Estimates from a network trained on simulations for known or invented materials (not calculations):

[ML-PBEsol+U] Pt2Ag3Na3F14 (P-43m, #215): intensity of the strongest infrared line = 1178 km/mol